Machine-learning estimates, not calculations

{"compound": "CuAu(101) on La-ended La2SiO5(010) (X1 oxyorthosilicate structure)", "method": "ML-r2SCAN+rVV10", "remark": "this method failed a lab check: a work of adhesion's change between two substrates", "work of separation W_sep [J/m2]": 0.9}